WRhIr2 (Amm2) / ML-r2SCAN / plasma frequency ωp: 4.50 eV
VMoFe₆ (P4/mmm) / ML-r2SCAN / plasma frequency ωp: 4.11 eV
KCa₃Ge₄O₁₂ (Im3̄m) / ML-r2SCAN, from the Fermi surface / mean plasma frequency: 1.59 eV
SrCaCu₂ (Pmma) / ML-r2SCAN / plasma frequency ωp: 4.10 eV
Dy5Co2Ru (I4/mcm) / ML-r2SCAN / plasma frequency ωp: 2.02 eV
Sc₃Pd₈Au (R3m) / ML-r2SCAN / plasma frequency ωp: 3.40 eV
Cu11Ga9 (P2/m) / ML-r2SCAN / plasma frequency ωp: 6.20 eV
Sr2Pt3CuAl4 (P-421m) / ML-r2SCAN / plasma frequency ωp: 4.63 eV
Y4P3Te (Immm) / ML-r2SCAN+rVV10 / plasma frequency ωp: 3.55 eV
La₂In₂GaCoSn₂ (Cmc2₁) / ML-r2SCAN / plasma frequency ωp: 2.10 eV
LiCu₂Al (P4/mmm) / ML-r2SCAN / plasma frequency ωp: 8.15 eV
Ti₆IrIn (Pm3̄) / ML-r2SCAN / plasma frequency ωp: 2.40 eV
Mo₃GaSi₅ (Pnma) / ML-r2SCAN / plasma frequency ωp: 2.42 eV
Mn₂Pd₃Cd (P2/m) / ML-r2SCAN / plasma frequency ωp: 3.03 eV
InSi₆ (Cmcm) / ML-r2SCAN / plasma frequency ωp: 3.55 eV
HfSc₂Ag (P4/mmm) / ML-r2SCAN / plasma frequency ωp: 3.69 eV
Sr₂Zn₃Al₄Sn (P4̄m2) / ML-r2SCAN / plasma frequency ωp: 4.50 eV
Mg4Pt2Ga (Pm-3n) / ML-r2SCAN / plasma frequency ωp: 4.53 eV
Hf₂Pd₃Zn₂ (C2/m) / ML-r2SCAN / plasma frequency ωp: 3.65 eV
Y₃Sn₇P₄ (C2/m) / ML-r2SCAN / plasma frequency ωp: 3.07 eV
Ca3Y3U2Sn4Ru8 (I-43m) / ML-r2SCAN / plasma frequency ωp: 1.57 eV
LiMg7Bi2PPt3 (Cmm2) / ML-r2SCAN / plasma frequency ωp: 3.40 eV
ZrTa₃Ni₂ (Fmm2) / ML-r2SCAN / plasma frequency ωp: 3.43 eV
MgSb2Se3 (P-3m1) / ML-r2SCAN+rVV10 / plasma frequency ωp: 0.62 eV